Q: What does ML-r²SCAN give for Sr$_{2}$PbHfO$_{6}$ (No. 225) (at 300 K)?
A: The isotopically pure lattice thermal conductivity is 2.8 W/(m K).

Q: What does ML-r²SCAN give for MgPdO3 (R3c) (at 300 K)?
A: The isotopically pure lattice thermal conductivity is 37 W/(m K).

Task: estimate the ML-r²SCAN result for SnZnF6 (R-3) (at 300 K).
Answer: isotopically pure lattice thermal conductivity 5 W/(m K)

Q: What does ML-r²SCAN give for LiLuGeO$_{4}$ (No. 74) (temperature: 300)?
A: The average lattice thermal conductivity κ$_{L}$ at room temperature without isotope scattering (Boltzmann transport equation, r2SCAN) is 7 W/(m K).

Q: What does ML-r²SCAN give for SmAcBe2O5 (P21/c) (at 300 K)?
A: The isotopically pure lattice thermal conductivity is 2.3 W/(m K).

Q: What does ML-r²SCAN give for BaAlTaO$_{5}$ (No. 15) (at 300 K)?
A: The isotopically pure lattice thermal conductivity is 5 W/(m K).

Q: What does ML-r2SCAN+rVV10 give for BeBr2 (Ibam) (temperature: 300)?
A: The average lattice thermal conductivity κ$_{L}$ at room temperature without isotope scattering (Boltzmann transport equation, r2SCAN) is 2.5 W/(m K).

Task: estimate the ML-r2SCAN+rVV10 result for SrCa$_{2}$P$_{2}$ (No. 164) (at 300 K).
Answer: isotopically pure lattice thermal conductivity 4 W/(m K)